Surrogate-model predictions

Crystal; Functional; Remark; Result
hexagonal Pt₂Ge(112̄1)/hexagonal WN(0001); estimated r2SCAN+rVV10; -; work of separation per unit area 4.58 J m⁻²
tetragonal W₅Si₃(110)/tetragonal TiAl₃(101); estimated r2SCAN+rVV10; -; work of separation per unit area 3.69 J m⁻²
cubic Ac(110)/cubic Mo(100); estimated r2SCAN+rVV10; -; work of separation per unit area 2.52 J m⁻²
cubic Cr(100)/cubic Fe₄N(100); estimated r2SCAN+rVV10; -; work of separation per unit area 4.41 J m⁻²
Pm-3m MgAg(111) on Fm-3m Li2Se(110); estimated r2SCAN+rVV10; this method failed a lab check: work of separation; work of separation per unit area 0.8 J m⁻²
cubic HfN(100)/rhombohedral Sr₃P₂O₈(0001); estimated r2SCAN+rVV10; this method failed a lab check: work of separation; work of separation per unit area 0.95 J m⁻²
cubic Ni(110)/cubic BaSnO₃(100); estimated r2SCAN+rVV10; this method failed a lab check: work of separation; work of separation per unit area 2.11 J m⁻²
monoclinic Pd₇Se₂(001)/tetragonal ZrO₂(100); estimated r2SCAN+rVV10; this method failed a lab check: work of separation; work of separation per unit area 0.95 J m⁻²
W(110) on TaC(110) (rock salt structure); estimated r2SCAN+rVV10; this method has passed no lab check, and failed one on pairs that react; interface separation energy 5.45 J m⁻²
tetragonal MoSi₂(101)/tetragonal Sn(110); estimated r2SCAN+rVV10; -; work of separation per unit area 2.15 J m⁻²
tetragonal Sn(101)/tetragonal MnF₂(100); estimated r2SCAN+rVV10; this method failed a lab check: work of separation; work of separation per unit area 0.42 J m⁻²
tetragonal NbAs(001)/TaN(112̄0) [P6̄m2]; estimated r2SCAN+rVV10; -; work of separation per unit area 4.11 J m⁻²
hexagonal ThIr₅(0001)/orthorhombic Fe₃C(010); estimated r2SCAN+rVV10; -; work of separation per unit area 5.9 J m⁻²
trigonal BaMg₂Bi₂(101̄1)/orthorhombic AlGaN₂(110) [wurtzite (10-10)]; estimated r2SCAN+rVV10; -; work of separation per unit area 1.22 J m⁻²
cubic FeNi₃(110)/cubic PrN(100); estimated r2SCAN+rVV10; this method failed a lab check: work of separation; work of separation per unit area 2.52 J m⁻²
orthorhombic Nb₂B₃(111)/cubic Mo(111); estimated r2SCAN+rVV10; -; work of separation per unit area 3.98 J m⁻²